Estimates from a network trained on simulations.

When the (40-1) surface plane of Ta₇Y₄Ge₆ in C2/m, #12 is calculated with ML-r2SCAN meta-GGA, the work function φ is 3.58 eV. When AgMg(110) on LaOCl(001) (matlockite structure) is calculated with ML-r2SCAN+rVV10 with HSE06 band edges, the n-type Schottky barrier height is 1.27 eV. When the (10-12) surface plane of Ru₃Rh₇ in P-6m2, #187 is calculated with an ML model of the study of adsorption in HSE06+D4 (starting from r2SCAN's structures), the adsorption energy of nitrogen from HSE06 with the D4 dispersion correction is -1.12 eV. We ran ML-r2SCAN meta-GGA on the (0001) surface plane of Ba₃V₂₀Ga₂O₃₉ in P3m1, #156 and found that its ionization potential (IP) is 3.80 eV. We ran ML-r2SCAN meta-GGA on the (10-11) surface plane of LaGe₆Zn₄ in P-6m2, #187 and found that its surface formation energy is 0.71 J/m^2. We ran ML-r2SCAN meta-GGA on RhPt₂Al₄ in Cmmm, #65 and found that its incompressibility is 172 GPa. When Rb₂HfAs₂S₆ in P-3, #147 is calculated with ML-r2SCAN+rVV10, the average electron effective mass is 1.36 mₑ. We ran ML-r2SCAN meta-GGA on V₃Si deposited on GaAs(100) and found that its energy per unit interface area is 0.89 J/m^2. When amorphous Ga69P15La9Ca7 oxide is calculated with ML-r2SCAN+rVV10 (remark: a learned potential made the glass), the Young's modulus (Y) is 87 GPa. We ran ML-r2SCAN+rVV10 with HSE06 band edges on Li on Cd's site in Cu2CdSnTeSe3 in Cm (in the growth that favours it most) (remark: further charges may be stable) and found that its defect formation energy E^f for a mid-gap Fermi level is 0.25 eV. When the H interstitial in ZnGeO₃ (zinc metagermanate) in R-3, #148 is calculated with ML-HSE06 hybrid DFT (remark: further charges may be stable), the donor level (1+/0) above Ev is 4.39 eV. When a C atom occupying a P lattice site in GaAl₃P₄ in P-43m, #215 is calculated with ML-HSE06 hybrid DFT (remark: further charges may be stable), the acceptor ionization energy (0/1-) is 0.08 eV. When a La atom occupying a Ba lattice site in BaMoO₃(SeO₃) in P2₁/c, #14 is calculated with ML-r2SCAN with HSE06 band edges (remark: further charges may be stable), the donor level (1+/0) above Ev is 3.33 eV. When melt-quenched amorphous strontium indium oxynitride (In/(Sr+In) = 0.18, N/(N+O) = 0.13) is calculated with ML-r2SCAN meta-GGA (remark: a learned potential made the glass), the static dielectric constant ε0 is 15.0. We ran ML-r2SCAN+rVV10 on melt-quenched amorphous Al₀.₆₁Ti₀.₁₉Li₀.₂O₁.₄ (remark: a learned potential made the glass) and found that its Young's modulus (Y) is 129 GPa. We ran ML-HSE06 hybrid DFT on K₃IrF₇ in Cm, #8 and found that its electronic contribution to the dielectric constant is 2.10. We ran ML-r2SCAN meta-GGA on the (011) surface plane of SrLuCuSe₃ in Cmcm, #63 (from the bulk band edges) and found that its ionization potential (IP) is 5.37 eV. When melt-quenched amorphous Se₀.₅Si₀.₄₅As₀.₀₅ is calculated with ML-r2SCAN meta-GGA (remark: a learned potential made the glass), the static dielectric constant ε0 is 7.7. When the LaAl₀.₇₅Sc₀.₂₅O₃–BiLuO₃ heterointerface, coherently strained to (001)-oriented PbSnO₃ is calculated with an ML model of a dielectric-dependent hybrid with spin–orbit coupling (remark: this method failed a lab check), the Ev(first layer) - Ev(second layer) is -0.98 eV. We ran ML-r2SCAN+rVV10 with HSE06 band edges on P42/m La2Pd2O5(110) on Fdd2 PtF4(010) and found that its Ev(film) - Ev(substrate) is 0.97 eV. We ran ML-r2SCAN+U on ZnNi₂TeO₆ in Cmcm, #63 (at 300 K) and found that its phonon thermal conductivity of the isotopically pure crystal is 5.7 W/(m·K). We ran ML-r2SCAN+rVV10 on Sc₉Sn₁₂Sb₃Te₁₆S₂ in P4mm, #99 and found that its predicted Eg is 0.00 eV. When cubic ZnGa₂O₄(111) on top of orthorhombic Sb₂S₃(100) is calculated with ML-r2SCAN+rVV10 with HSE06 band edges, the Ev(film) - Ev(substrate) is -1.43 eV. We ran ML-r2SCAN+rVV10 on Hf(0001) on Mo-ended Mo₂B(001) (remark: this method failed a lab check) and found that its ideal work of separation (W_sep) is 4.76 J/m^2. When Lu2MgPtO6 in P21 is calculated with ML-r2SCAN meta-GGA, the hole effective mass is 3.10 mₑ. When Y₄ScSi₃ in I4/mcm, #140 is calculated with ML-r2SCAN meta-GGA, the formation energy per atom is -0.76 eV per atom. We ran ML-r2SCAN meta-GGA on the (10-1) surface of EuCo3O6 in C2/m (from the bulk band edges) and found that its ionization potential (IP) is 5.61 eV. We ran ML-r2SCAN meta-GGA on the (010) surface of Dy2MnPdO6 in P21/c (remark: 4f levels left out) and found that its ionization potential (IP) is 5.46 eV. When the (22-1) surface plane of MgP₂O₆ (magnesium metaphosphate) in C2/c, #15 is calculated with ML-r2SCAN+rVV10, the surface formation energy is 1.01 J/m^2. When amorphous SiO₂/HfO₂ with a mixed-oxide dipole layer (50% Mg, 50% Y) is calculated with ML-r2SCAN meta-GGA (remark: a learned potential made the glass; this method failed a lab check; the HfO2 is largely crystalline), the Vt shift is -0.371 V. We ran ML-r2SCANh on K₄LiNb₅O₁₅ in Pm, #6 (remark: without LO-TO splitting) and found that its maximum zone-center phonon frequency (no LO-TO splitting) is 920 1/cm. We ran ML-HSE06 with spin–orbit coupling on GaAs/Sn on GaAs(001) (remark: this method failed a lab check) and found that its Ev(first layer) - Ev(second layer) is -0.68 eV.